Sr4Be2Zn3O9 (space group No. 3), temperature: 300
functional: ML-r2SCAN
κL (avg., isotopically pure, 300 K, r2SCAN-BTE): 2.1 W/m-K

Cs3Ag3Ta2S8 (space group No. 5)
functional: ML-r2SCAN+rVV10
shear modulus of elasticity: 8 GPa